Surrogate-model predictions

cubic PrMg(100) on a hexagonal Re(0001) substrate; estimated r2SCAN+rVV10; separation work 3.18 J/m^2
cubic GeTe(111) on a trigonal CaMg2As2(0001) substrate; estimated r2SCAN+rVV10; separation work 0.74 J/m^2
cubic Ba3SnO(100) on a cubic Pt(100) substrate; estimated r2SCAN+rVV10; separation work 3.12 J/m^2
cubic Al(111) on a cubic TiRe(111) substrate; estimated r2SCAN+rVV10; separation work 4.5 J/m^2
hexagonal TaB2(10-11) on an orthorhombic TiGe2(001) substrate; estimated r2SCAN+rVV10; separation work 2.77 J/m^2
cubic TmIn3(110) on a rhombohedral RbHoSe2(10-14) substrate; estimated r2SCAN+rVV10 (remark: this method failed a lab check: work of separation); separation work 0.93 J/m^2
orthorhombic SrCaSi(100) on a tetragonal CuBS2(103) substrate; estimated r2SCAN+rVV10; separation work 1.27 J/m^2
hexagonal Mg(0001) on a cubic HgPo(100) substrate; estimated r2SCAN+rVV10; separation work 1.24 J/m^2
trigonal TiSe2(0001) on a tetragonal HfO2(101) substrate; estimated r2SCAN+rVV10 (remark: this method failed a lab check: work of separation); separation work 0.51 J/m^2
hexagonal NiSb(10-11) on a trigonal Ta2C(01-11) substrate; estimated r2SCAN+rVV10; separation work 3.11 J/m^2
tetragonal TaTe4(110) on a hexagonal MoTe2(0001) substrate; estimated r2SCAN+rVV10 (remark: this method failed a lab check: work of separation); separation work 0.22 J/m^2
hexagonal AlN(10-10) on a tetragonal Ag2BaGeS4(100) substrate; estimated r2SCAN+rVV10; separation work 0.68 J/m^2
orthorhombic V6Si5(110) on an orthorhombic Ir3Si4(100) substrate; estimated r2SCAN+rVV10; separation work 3.66 J/m^2
P42/mnm TaO2(100) on Fd-3m Mg2GeO4(111); estimated r2SCAN+rVV10 (remark: this method failed a lab check: work of separation); separation work 3.43 J/m^2
cubic CaO(100) on a tetragonal AlGaAs2(100) [zincblende (110)] substrate; estimated r2SCAN+rVV10; separation work 0.8 J/m^2
tetragonal Ti5Te4(110) on a rhombohedral HgIn(01-12) substrate; estimated r2SCAN+rVV10; separation work 0.72 J/m^2
I4/mmm Pt2Si(101) on Cmcm ZrSi2(021); estimated r2SCAN+rVV10; separation work 2.49 J/m^2
hexagonal Ti2InN(0001) on a cubic Cu2O(111) substrate; estimated r2SCAN+rVV10 (remark: this method failed a lab check: work of separation); separation work 4.82 J/m^2
R-3m RbNdSe2(0001) on Fm-3m BaF2(110); estimated r2SCAN+rVV10; separation work 0.3 J/m^2
P63/mmc Ti(10-10) on P-3m1 TiTe2(0001); estimated r2SCAN+rVV10; separation work 2.13 J/m^2
P63/mmc Zr(10-10) on R-3c Fe2O3(10-11); estimated r2SCAN+rVV10 (remark: this method failed a lab check: work of separation); separation work 4.05 J/m^2
monoclinic SrNb2O6(010) on a cubic ZnSe(110) substrate; estimated r2SCAN+rVV10; separation work 0.53 J/m^2
orthorhombic Sr2Ta2O7(010) on a monoclinic LaTaO4(001) substrate; estimated r2SCAN+rVV10; separation work 1.45 J/m^2
Im-3m Mo(110) on Pm-3m KZnF3(110); estimated r2SCAN+rVV10 (remark: this method failed a lab check: work of separation); separation work 1.3 J/m^2